Estimated by a model fitted to DFT

Ta3B2 (110) (P4/mbm) deposited on TaAs2 (10-1) (C2/m) / ML-predicted r2SCAN+rVV10 / work of interfacial separation: 4 J m⁻²
Be (0001) (P6_3/mmc) deposited on AlSb (111)A (F-43m) / ML-predicted r2SCAN+rVV10 (remark: this method failed a lab check: work of separation) / work of interfacial separation: 1.1 J m⁻²
Fm-3m ScSb(100) on P-3m1 PdTe2(0001) / ML-predicted r2SCAN+rVV10 / work of interfacial separation: 0.6 J m⁻²
Hf5Si3 (10-10) (P6_3/mcm) deposited on TbZn (100) (Pm-3m) / ML-predicted r2SCAN+rVV10 / work of interfacial separation: 3.1 J m⁻²